According to ML-r2SCAN+rVV10, hexagonal WSe2 (0001)/tetragonal FeGa3 (001), coincidence cell 3 (remark: this method failed a lab check) has a work of separation of 0.58 J m-2.
At the ML-r2SCAN+rVV10 level, orthorhombic VB (010)/cubic CsAu (110) (remark: this method failed a lab check) shows a work of separation of 1.50 J m-2.
At the ML-r2SCAN+rVV10 level, orthorhombic Mg2SiO4 (101)/orthorhombic BaAg2 (112) (remark: this method failed a lab check) shows a work of separation of 1.50 J m-2.
At the ML-r2SCAN+rVV10 level, cubic KBr (100)/cubic InP (100) (remark: this method failed a lab check) shows a work of separation of 0.42 J m-2.
At the ML-r2SCAN+rVV10 level, rhombohedral SrCN2 (01-12)/cubic ScNiBi (110) (remark: this method failed a lab check) shows a work of separation of 0.92 J m-2.
At the ML-r2SCAN+rVV10 level, rhombohedral AgScO2 (0001)/hexagonal MoS2 (0001) (remark: this method failed a lab check) shows a work of separation of 0.91 J m-2.
According to ML-r2SCAN+rVV10, Pm-3m NbO(100) on I4/mcm KInTe2(110) (remark: this method failed a lab check) has a work of separation of 1.13 J m-2.
According to ML-r2SCAN+rVV10, P-4m2 InGaAs2(001) [zincblende (100)] on I-42d AgGaTe2(101), fit 2 (remark: this method failed a lab check) has a work of separation of 0.65 J m-2.
At the ML-r2SCAN+rVV10 level, cubic PtSn2 (111)/monoclinic In2Ge2O7 (010) (remark: this method failed a lab check) shows a work of separation of 1.18 J m-2.
According to ML-r2SCAN+rVV10, cubic Ca (100)/cubic NaCl (100) (remark: this method failed a lab check) has a work of separation of 0.24 J m-2.
According to ML-r2SCAN+rVV10, hexagonal Cr2AlC (0001)/sillenite Bi12GeO20 (100) (remark: this method failed a lab check) has a work of separation of 2.88 J m-2.
According to ML-r2SCAN+rVV10, cubic TiW (100) [bcc (100)]/tetragonal TeO2 (110), coincidence cell 2 (remark: this method failed a lab check) has a work of separation of 4.86 J m-2.
At the ML-r2SCAN+rVV10 level, orthorhombic SrNbO3 (010)/tetragonal Ba2ZnN2 (001) (remark: this method failed a lab check) shows a work of separation of 2.89 J m-2.
According to ML-r2SCAN+rVV10, cubic InP (110)/orthorhombic SiS2 (110), coincidence cell 2 (remark: this method failed a lab check) has a work of separation of 0.18 J m-2.
At the ML-r2SCAN+rVV10 level, Pm-3m CsAu(110) on Ama2 Sr2SnS4(010), fit 2 (remark: this method failed a lab check) shows a work of separation of 0.60 J m-2.
At the ML-r2SCAN+rVV10 level, orthorhombic Ba2ZnSb2 (110)/pyroxene-type BiGaO3 (100), coincidence cell 2 (remark: this method failed a lab check) shows a work of separation of 0.91 J m-2.
According to ML-r2SCAN+rVV10, β-Mo2N (001)/zircon-type ZrSiO4 (100) (remark: this method failed a lab check) has a work of separation of 1.43 J m-2.
At the ML-r2SCAN+rVV10 level, rock-salt LiF (100)/cubic InAs (111)A (remark: this method failed a lab check) shows a work of separation of 0.29 J m-2.
At the ML-r2SCAN+rVV10 level, SiO2 (101) (I-42d)/tetragonal CuGaS2 (101) (remark: this method failed a lab check) shows a work of separation of 1.62 J m-2.
According to ML-r2SCAN+rVV10, cubic ZnS (110)/hexagonal MoSe2 (0001) (remark: this method failed a lab check) has a work of separation of 0.26 J m-2.
According to ML-r2SCAN+rVV10, F-43m BP(110) on Pnma Sr3SiO(010) (remark: this method failed a lab check) has a work of separation of 1.29 J m-2.
At the ML-r2SCAN+rVV10 level, cubic NdSe (100)/rhombohedral InGaZnO4 (11-20) (remark: this method failed a lab check) shows a work of separation of 1.83 J m-2.
According to ML-r2SCAN+rVV10, hexagonal NiSb (10-11)/KIO3 (11-20) (R3m) (remark: this method failed a lab check) has a work of separation of 0.78 J m-2.
According to ML-r2SCAN+rVV10, Ccce AuSn4(001) on I4/mmm Sr4As2O(001) (remark: this method failed a lab check) has a work of separation of 0.91 J m-2.